{"formula": "F-43m AlSb(110)/R-3 ScCl3(0001) heterojunction", "xc": "ML-r2SCAN+rVV10 with HSE06 band edges", "valence offset (film less substrate) [eV]": 3.73}